{"compound": "tetragonal K₂TlZn₂F₇", "space_group": "I4/mmm", "method": "ML-DFT (r2SCAN)", "atomization energy per atom with SOC [eV/atom]": 3.7}
{"compound": "TaPd6Ni5", "space_group": "Cmmm", "method": "ML-DFT (r2SCAN)", "atomization energy per atom with SOC [eV/atom]": 4.7}
{"compound": "NaPrSeS", "space_group": "P4/mmm", "method": "ML-r²SCAN+rVV10", "atomization energy per atom with SOC [eV/atom]": 4.8}
{"compound": "trigonal Be₆Zn₃Fe₁₃As₃Rh₉", "space_group": "P3̄m1", "method": "ML-DFT (r2SCAN)", "atomization energy per atom with SOC [eV/atom]": 4.4}
{"compound": "SrY3Ta4Pt4", "space_group": "P4/nmm", "method": "ML-DFT (r2SCAN)", "atomization energy per atom with SOC [eV/atom]": 6.2}
{"compound": "orthorhombic HfRh₂Pt₃", "space_group": "Fddd", "method": "ML-DFT (r2SCAN)", "atomization energy per atom with SOC [eV/atom]": 6.0}
{"compound": "monoclinic Ta₂S₃(TeS₃)₂", "space_group": "P2₁/c", "method": "ML-DFT (r2SCAN)", "atomization energy per atom with SOC [eV/atom]": 4.1}
{"compound": "Ti4Sb2N", "space_group": "I4/mmm", "method": "ML-r²SCAN+rVV10", "atomization energy per atom with SOC [eV/atom]": 5.2}
{"compound": "orthorhombic Sc₄Mo₃", "space_group": "Cmme", "method": "ML-DFT (r2SCAN)", "atomization energy per atom with SOC [eV/atom]": 4.6}
{"compound": "orthorhombic NiPt₂Zn", "space_group": "Cmmm", "method": "ML-DFT (r2SCAN)", "atomization energy per atom with SOC [eV/atom]": 4.4}
{"compound": "hexagonal La₅Au₃", "space_group": "P6₃/mcm", "method": "ML-DFT (r2SCAN)", "atomization energy per atom with SOC [eV/atom]": 4.4}
{"compound": "tetragonal NbCd₄Cu₉Pd₉Au", "space_group": "P4/mmm", "method": "ML-DFT (r2SCAN)", "atomization energy per atom with SOC [eV/atom]": 3.8}
{"compound": "Hg8Bi4OF2", "space_group": "I4/mmm", "method": "ML-r²SCAN+rVV10", "atomization energy per atom with SOC [eV/atom]": 1.8}
{"compound": "orthorhombic Ba₉LaV₃Te₄Se₁₅", "space_group": "Cmmm", "method": "ML-DFT (r2SCAN)", "atomization energy per atom with SOC [eV/atom]": 4.3}
{"compound": "orthorhombic TaC₃V₄", "space_group": "Pmmm", "method": "ML-DFT (r2SCAN)", "atomization energy per atom with SOC [eV/atom]": 6.7}
{"compound": "orthorhombic Na₃Ba₂TaO₆", "space_group": "Fddd", "method": "ML-DFT (r2SCAN)", "atomization energy per atom with SOC [eV/atom]": 5.2}